Throughout this document, values are a machine-learned model's estimates of what the named functional would produce, not calculations or measurements. Some random noise has been added.

If you need the segregation energy (final minus initial energy as the dopant leaves the semiconductor interior for the best interface site) for one germanium atom in place of a host Si atom at the IrGe (MnP type)/Si (111) interface (remark: an idealized interface), ML-estimated r2SCAN meta-GGA gives 0.68 eV.
If you need the segregation energy (final minus initial energy as the dopant leaves the semiconductor interior for the best interface site) for an extra boron atom between lattice sites sitting between the Zr5Ge3 film and the Ge (110) surface (remark: an idealized interface), ML-estimated r2SCAN meta-GGA gives -3.5 eV.
Modelling nitrogen substituting for Si at the boundary between Si (110) and a film of Er3Si5 (AlB2 type with ordered vacancies) (remark: an idealized interface) with ML-estimated r2SCAN meta-GGA, one finds that the bulk-to-interface transfer energy (dopant energy at the best interface site minus that in the semiconductor) is about -3.6 eV.
With ML-estimated r2SCAN meta-GGA, the dopant segregation energy (positive if the dopant prefers the semiconductor interior to every interface site) for the Fe_i defect at the TaPd3/Ge (100) interface (remark: an idealized interface) is -1.8 eV.
Turning to the tin-on-Si substitution located at the Si (100)/GdSi2 boundary (remark: an idealized interface), the ML-estimated r2SCAN meta-GGA solute segregation energy (energy with the dopant at its preferred interface site less that with it in the semiconductor) amounts to about -0.60 eV.
With ML-estimated r2SCAN meta-GGA, the dopant segregation energy (best interface site relative to the semiconductor interior, negative if the interface is preferred) for one boron atom in an interstitial position at the Si (100) face beneath a layer of YZn (remark: an idealized interface) is -3.9 eV.
Entry for the Ni_i defect at the boundary between Si (100) and a film of Ca5Ge3 (remark: an idealized interface): ML-estimated r2SCAN meta-GGA segregation energy (dopant energy at the best interface site minus that inside the semiconductor) = about -0.8 eV.
Next is a substitutional sulfur atom sitting between the Ti3Au film and the Si (100) surface (remark: an idealized interface), where ML-estimated r2SCAN meta-GGA puts the segregation energy (dopant energy at the best interface site minus that inside the semiconductor) at -2.7 eV.
At the ML-estimated r2SCAN meta-GGA level, the interfacial segregation energy (energy at the preferred interface site, taking the semiconductor interior as zero) for one indium atom in place of a host Si atom at an interface site in the Mo/Si (100) stack (remark: an idealized interface) is -1.5 eV.
In the ML-estimated r2SCAN meta-GGA description of the IrSi/Si (110) interface with a substitutional arsenic atom (remark: an idealized interface), the segregation energy per atom (most stable interface position minus a position inside the semiconductor) is -0.5 eV.
Density functional theory with ML-estimated r2SCAN meta-GGA puts the best-site segregation energy for amorphous Al2O3 on Si3Ge (001) with a single gallium atom replacing Si at the interface (remark: an idealized interface; a learned potential made the glass) at 0.14 eV.
Going by ML-estimated r2SCAN meta-GGA, the best-site segregation energy (interface minus semiconductor interior) for one arsenic atom in place of a host Si atom located at the Si (110)/Mo boundary (remark: an idealized interface) should be -0.7 eV.
Entry for the titanium interstitial sitting between the NiAs2 film and the Si (100) surface (remark: an idealized interface): ML-estimated r2SCAN meta-GGA bulk-to-interface transfer energy (dopant energy at the best interface site minus that in the semiconductor) = -2.2 eV.
We consider nitrogen at a site normally held by Ge sitting between the EuSi2 film and the Ge (110) surface (remark: an idealized interface), for which the ML-estimated r2SCAN meta-GGA dopant segregation energy (positive if the dopant prefers the semiconductor interior to every interface site) is -4.4 eV.
The ML-estimated r2SCAN meta-GGA data give the energy of segregation (dopant at the optimal interface site minus dopant in the semiconductor) for palladium at an interstitial site at the boundary between Si (100) and a film of TiPdGe (remark: an idealized interface) as -1.6 eV.
The segregation energy (dopant energy at the best interface site minus that inside the semiconductor) obtained with ML-estimated r2SCAN meta-GGA for indium at a site normally held by Ge where Zr5Si3 (Mn5Si3 type) meets Ge (110) (remark: an idealized interface) is -1.2 eV.
Question: For an interface between Ti2N and Si (100) containing one nitrogen atom in place of a host Si atom (remark: an idealized interface), what is the segregation energy per atom (most stable interface position minus a position inside the semiconductor) in ML-estimated r2SCAN meta-GGA? Answer: -3.2 eV.
